BP(001) covered by Ca2N; ML-DFT-r2SCAN; interfacial energy σ: 0.01 J m⁻²
Rb10Se4S (I4/m, tetragonal), (001) surface plane, from the bulk band edges; ML-DFT-HSE06; E_vac − E_VBM: 3.59 eV